Estimates for ideal, clean interfaces

surrogate r2SCAN+rVV10 predicts that the FePt (001)/SrSe (100) interface (remark: this method failed a lab check: work of separation) has a work of separation of 1.2 J/m2.
surrogate r2SCAN+rVV10 gives Fd-3m LuRh2(100) on P42/mnm IrO2(100) a work of separation of 4.8 J/m2.
surrogate r2SCAN+rVV10 predicts that the Ca2Sn (100)/ThSiO4 (110) interface has a work of separation of 1 J/m2.
surrogate r2SCAN+rVV10 gives the ScPt3 (110)/PtCoO2 (01-12) interface a work of separation of 2.6 J/m2.
surrogate r2SCAN+rVV10 gives the TiGa3 (101)/WSi2 (110) interface a work of separation of 3.2 J/m2.
surrogate r2SCAN+rVV10 gives the ZrSi (111)/CuAlSe2 (103) interface (remark: this method failed a lab check: work of separation) a work of separation of 1.5 J/m2.
surrogate r2SCAN+rVV10 predicts that the Ta (110)/SbI3 (01-12) interface (remark: this method failed a lab check: work of separation) has a work of separation of 2.4 J/m2.
surrogate r2SCAN+rVV10 gives Tl(0001) on B-ended MgB2(10−14) (aluminium diboride structure) (remark: this method has passed no lab check, and failed one on pairs that react) a work of separation of 1.1 J/m2.
surrogate r2SCAN+rVV10 predicts that the Li (110)/SrZnF4 (112) interface (remark: this method failed a lab check: work of separation) has a work of separation of 1.8 J/m2.
surrogate r2SCAN+rVV10 predicts that Fm-3m Ca(100) on P63/mmc MnSb(10-10) has a work of separation of 1.8 J/m2.
surrogate r2SCAN+rVV10 gives the Co2FeAl (100)/CaF2 (111) interface (remark: this method failed a lab check: work of separation) a work of separation of 0.7 J/m2.
surrogate r2SCAN+rVV10 predicts that P6/mmm ZrB2(11-20) on Fm-3m TiN(100) has a work of separation of 2.5 J/m2.
surrogate r2SCAN+rVV10 gives the HoTl (100)/ThGe (100) interface a work of separation of 2.1 J/m2.
surrogate r2SCAN+rVV10 gives the SrSnO3 (010)/LiBr (100) interface a work of separation of 1.1 J/m2.
surrogate r2SCAN+rVV10 gives the Zr2Ni (211)/β-Co (111) interface a work of separation of 4.2 J/m2.
surrogate r2SCAN+rVV10 predicts that Im-3m Mo(111) on Fm-3m Al(110) has a work of separation of 4.5 J/m2.
surrogate r2SCAN+rVV10 predicts that the Pt3Si (110)/trigonal SiO2 (10-10) interface (remark: this method failed a lab check: work of separation) has a work of separation of 2.6 J/m2.
surrogate r2SCAN+rVV10 predicts that IrO2 (100) with an Al (001) overlayer (remark: this method has passed no lab check, and failed one on pairs that react) has a work of separation of 4.8 J/m2.
surrogate r2SCAN+rVV10 predicts that the ZrB12 (110)/LiZn (110) interface has a work of separation of 2.9 J/m2.
surrogate r2SCAN+rVV10 predicts that the RuO2 (100)/IrO2 (100) interface has a work of separation of 4.9 J/m2.
surrogate r2SCAN+rVV10 gives the LuMg (100)/TiRe (100) interface a work of separation of 4.3 J/m2.
surrogate r2SCAN+rVV10 gives the Al (100)/MgAl2O4 (110) interface (remark: this method failed a lab check: work of separation) a work of separation of 1.2 J/m2.
surrogate r2SCAN+rVV10 gives the AlSb (111)B/GaSb (111)B interface a work of separation of 1.5 J/m2.
surrogate r2SCAN+rVV10 gives P4/mbm Ta3B2(110) on I41md TaP(001) a work of separation of 5.5 J/m2.